# Neural-network predictions for materials that may not exist

* amorphous Hf0.97Si0.03OxNy (N/(N+O) = 0.39): ML-r2SCAN with HSE06's shift (remark: a learned potential made the glass; this method failed a lab check) estimated Tauc gap 3.47 eV
* CdAg2SiS4(100) slab (Pna2_1): ML-DFT-r2SCAN ionization potential 5.99 eV
* BaCa5Te6 (C2/m), I on Te's site: ML-DFT-HSE06 (remark: further charges may be stable) transition level above valence band (+1/0) 2.26 eV
* two-layer CdCl2: ML-r2SCAN+rVV10 (remark: this method failed a lab check) work of separation 0.181 J/m²
* film of SbTc on amorphous ZrO2: ML-DFT-r2SCAN (remark: a learned potential made the glass; this method failed a lab check) effective work function 4.58 eV
* HgCdAsBr (Pmma): ML-vdW-DF3-opt2 formation energy -0.28 eV per atom
* Ra7BaBi2Te2 (P21/m): ML-r2SCAN+rVV10 estimated band gap 0.00 eV
* MgZnSe2 (Pmc21), Se vacancy, in the growth that favours it most: ML-r2SCAN with HSE06 band edges (remark: further charges may be stable) formation energy with Fermi level in mid gap 2.17 eV
* GaN (10-10)–Ni2Si interface: ML-DFT-r2SCAN interface energy 1.81 J/m²
* SnFeSe3 (C2/m): ML-r2SCAN+rVV10 shear modulus 14.3 GPa
* double perovskite WMnCa2O6: ML-r2SCAN+U mean electron effective mass 3.0 electron masses
* Sm2MnS4 (Ama2): ML-DFT-HSE06 (remark: 4f levels left out) estimated band gap 2.35 eV
* La2SiAl (Cmcm): ML-DFT-r2SCAN plasma frequency 2.32 eV
* amorphous Mo13Si87 (ρ = 2.458 g/cm³): ML-r2SCAN+rVV10 (remark: a learned potential made the glass) Young's modulus 132 GPa
* YBiN(102) slab (P4/nmm): ML-DFT-r2SCAN work function 3.66 eV
* orthorhombic LaOS (201)/trigonal SnO2 (10-10) interface: ML-r2SCAN+rVV10 with HSE06 band edges valence offset (film less substrate) 3.13 eV
* BeB2H8 (Ibam): ML-DFT-HSE06 estimated band gap 7.50 eV
* Im-3m Na(110) on Pnma ScAlO3(100): ML-r2SCAN+rVV10 with HSE06 band edges (remark: this method failed a lab check) electron barrier 1.75 eV
* P-6m2 LiPd(10-11) on P42/mnm GeO2(100): ML-r2SCAN+rVV10 with HSE06 band edges (remark: this method failed a lab check) electron barrier -0.03 eV
* amorphous B40S31Se29: ML-r2SCAN+rVV10 (remark: a learned potential made the glass) Young's modulus 29.0 GPa
* CdTe (110)–Ta2Si interface: ML-DFT-r2SCAN interface energy 1.50 J/m²
* PdBaAsO6 (I-43m): ML-DFT (LDA) estimated band gap 0.00 eV
* crystalline MoBiC2 on amorphous ZrO2: ML-DFT-r2SCAN (remark: a learned potential made the glass; this method failed a lab check) effective work function 4.21 eV
* RuCaCl6 (P-31m): ML-r2SCAN+U+rVV10 hole mass 7.3 m_e